ML-r2SCAN predicts that a neutral N vacancy in Y3Hf9Zr4S3N (P4/mmm) (N-rich) has a ΔE_f of 4.02 eV.

ML-HSE06 predicts that the Ca5MnO6 (1 0 1) surface (No. 12) (from the bulk band edges) has an ionization potential of 4.10 eV.

ML-r2SCAN+rVV10 predicts that Mg4Te3Se (No. 115) has an average lattice thermal conductivity κ_L at 300 K without isotope scattering (Boltzmann transport equation, r2SCAN) of 11.0 W/(m·K).

ML-r2SCAN+U gives BeW2O2(AsO4)2 (No. 2) a m_h* of 2.74 m₀.

ML-r2SCAN gives Hf5Ga3/ZnS(110) a γ_int of -0.29 J m⁻².

ML-r2SCAN gives Al9Cr2GaRu6 (P3m1) a shear elastic modulus of 97 GPa.

ML-r2SCAN+rVV10 predicts that Li8Ge2TeSe7 (No. 6) (remark: without LO-TO splitting) has a highest-frequency Γ mode without LO–TO splitting of 396 cm-1.

ML-r2SCAN predicts that CuMo2SbO8 (C2/c) has a clamped-ion dielectric permittivity ε(∞) of 9.3.